Surrogate-model predictions

The -1 state of P_i in zinc-blende GaSb was studied in ML-r2SCAN, where its kinetic barrier to long-range diffusion equals 0.78 eV. Within ML-predicted r2SCAN, Bi_Nb with a neighbouring V_Nb in Nb (Im-3m) (bcc) is found to have a hopping barrier for long-range diffusion of 1.14 eV. Within estimated HSE06, interstitial sulfur diffusion in LaAlO3 (R-3c) (rhombohedral, charge -2) is found to have a migration enthalpy of 1.23 eV. Within ML-estimated HSE06, Fe migration by the interstitial mechanism in SnO2 (P42/mnm) (rutile, charge +1) is found to have a rate-limiting migration barrier of 0.22 eV. Within ML-r2SCAN, C(P) diffusing via V(P) in the +2 charge state in GaP (zinc-blende) is found to have a migration enthalpy of 2.38 eV. Within ML-estimated r2SCAN, interstitial C atoms carrying total charge +2 in Ge (diamond-cubic) is found to have a migration energy of 0.67 eV. Interstitial C atoms, q = +4 in GeO2 (α-quartz) was studied in ML-predicted r2SCAN, where its migration barrier equals 1.38 eV. Within surrogate r2SCAN, C(i)(0) in bixbyite Sc2O3 is found to have a rate-limiting migration barrier of 2.29 eV.